# ML-estimated lattice constant c of I4/mcm BaLa2HgS5: 14.94 Å
EuFe2As1.6Sb0.4 (I4/mmm) has an ML-estimated c-axis length of 13.12 Å at room temperature.
CsMg4As3 (P4/mmm)'s room-temperature ML-estimated lattice parameter c is 1.00 nm.
I4/mmm SrSm0.2Nd0.8CoO4 -> ML-estimated cell parameter c: 6.98 Å
ML-estimated lattice constant c (Zn0.25Fe0.75Cu2GeSe4 (I-42m)): 12.2 Angstrom